Estimates from a network trained on simulations for real and hypothetical materials.

crystal & space group & theory & result \\
\hline
HfZrSi$_{2}$Ge$_{2}$ & P6/mmm & ML-r2SCAN & direction-averaged coefficient of linear thermal expansion (CLTE) at 300 K 10 ppm/°C \\
Pr2UN3 & C2/m & ML-r2SCAN, quasi-harmonic to first order & r2SCAN-calculated average linear thermal expansivity at T = 300 K 8 ppm/°C \\
Zn(HSO4)2 & P21/c & ML-r2SCAN & direction-averaged coefficient of linear thermal expansion (CLTE) at 300 K 15 ppm/°C \\
Ag$_{6}$S & P4/mmm & ML-r2SCAN, quasi-harmonic to first order & r2SCAN-calculated average linear thermal expansivity at T = 300 K 23 ppm/°C \\